Estimates for ideal, clean interfaces

1. orthorhombic Mg2SiO4(010)/hexagonal ZnO(10-10) interface: ML-estimated r2SCAN+rVV10 work of separation 1.65 J/m²
2. P63/m Nb3Se4(10-10) on Fm-3m Ca(100): ML-estimated r2SCAN+rVV10 work of separation 1.52 J/m²
3. Pm-3m LaCd(110) on Fm-3m YSe(100): ML-estimated r2SCAN+rVV10 work of separation 1.11 J/m²
4. bcc Na(110)/monoclinic TaON(11-1) interface: ML-estimated r2SCAN+rVV10 (remark: this method failed a lab check: work of separation) work of separation 1 J/m²
5. cubic ScB12(111)/rhombohedral Bi(0001) interface: ML-estimated r2SCAN+rVV10 work of separation 1.15 J/m²
6. rutile IrO2(100)/tetragonal HfSiS(001) interface: ML-estimated r2SCAN+rVV10 work of separation 1.54 J/m²
7. orthorhombic Fe3C(010)/tetragonal AgInS2(101) interface: ML-estimated r2SCAN+rVV10 (remark: this method failed a lab check: work of separation) work of separation 2.48 J/m²
8. tetragonal WSi2(110)/orthorhombic CaAg(111) interface: ML-estimated r2SCAN+rVV10 work of separation 2.13 J/m²
9. cubic LaRu2(111)/hexagonal Pt2B(0001) interface: ML-estimated r2SCAN+rVV10 work of separation 3.31 J/m²
10. tetragonal Hf2Ge(112)/cubic CdTe(111)A interface: ML-estimated r2SCAN+rVV10 (remark: this method failed a lab check: work of separation) work of separation 1.55 J/m²
11. pyrochlore Ca2Ta2O7(100)/ferroelectric orthorhombic ZrO2(100) interface: ML-estimated r2SCAN+rVV10 work of separation 1.79 J/m²
12. orthorhombic Ru2Si(001)/monoclinic Ga2Se3(010) interface: ML-estimated r2SCAN+rVV10 (remark: this method failed a lab check: work of separation) work of separation 2.27 J/m²
13. P6422 TaSi2(10-10) on Im-3m K(110): ML-estimated r2SCAN+rVV10 work of separation 1.15 J/m²
14. orthorhombic AlInN2(010) [wurtzite (10-10)]/wolframite InNbO4(010) interface: ML-estimated r2SCAN+rVV10 work of separation 2.19 J/m²
15. Mg(0001) on a Fe2P-structured Pd2Si(10−11) substrate: ML-estimated r2SCAN+rVV10 (remark: this method has passed no lab check, and failed one on pairs that react) work of separation 2.37 J/m²
16. P-3m1 PtSe2(0001) on Pm-3m LaSn3(100): ML-estimated r2SCAN+rVV10 work of separation 1.18 J/m²
17. hexagonal WB2(0001)/rock-salt HoS(100) interface: ML-estimated r2SCAN+rVV10 work of separation 2.56 J/m²
18. body-centered tetragonal In(101)/rhombohedral NaInS2(10-11) interface: ML-estimated r2SCAN+rVV10 (remark: this method failed a lab check: work of separation) work of separation 0.44 J/m²
19. orthorhombic Cu3Ge(001)/trigonal Ni2In3(10-10) interface: ML-estimated r2SCAN+rVV10 work of separation 2.28 J/m²
20. P213 RuSi(100) on Fm-3m MgO(100): ML-estimated r2SCAN+rVV10 work of separation 0.88 J/m²
21. hexagonal Mg(10-10)/α-MoB(001) interface: ML-estimated r2SCAN+rVV10 work of separation 2.48 J/m²
22. CsCl-type ThTe(110)/trigonal CaCd2P2(0001) interface: ML-estimated r2SCAN+rVV10 (remark: this method failed a lab check: work of separation) work of separation 1.25 J/m²
23. hexagonal La(0001)/cubic YNiBi(100) interface: ML-estimated r2SCAN+rVV10 (remark: this method failed a lab check: work of separation) work of separation 1.94 J/m²
24. orthorhombic Nb2C(100)/cubic Mo3Si(110) interface: ML-estimated r2SCAN+rVV10 work of separation 5.13 J/m²
25. F-43m InP(111)B on P4/nmm LaOF(101): ML-estimated r2SCAN+rVV10 work of separation 0.7 J/m²
26. monoclinic As2Te3(001)/tetragonal BaWO4(112) interface: ML-estimated r2SCAN+rVV10 work of separation 0.29 J/m²
27. Pmmn CuTe(001) on Imma SiB3(010): ML-estimated r2SCAN+rVV10 (remark: this method failed a lab check: work of separation) work of separation 0.65 J/m²
28. P63/mcm Zr5Si3(10-10) on P63/mcm Hf5Al3N(10-10): ML-estimated r2SCAN+rVV10 work of separation 4.28 J/m²
29. P6/mmm TiB2(0001) on Fm-3m Al(100): ML-estimated r2SCAN+rVV10 work of separation 4.23 J/m²
30. Fm-3m SnF3(100) on Fm-3m SrSe(100): ML-estimated r2SCAN+rVV10 work of separation 0.62 J/m²
31. cubic Sc3InN(100)/CsCl-type YbIn(110) interface: ML-estimated r2SCAN+rVV10 work of separation 1.92 J/m²
32. hexagonal BaAg5(0001)/rhombohedral NaBiO3(0001) interface: ML-estimated r2SCAN+rVV10 (remark: this method failed a lab check: work of separation) work of separation 2.24 J/m²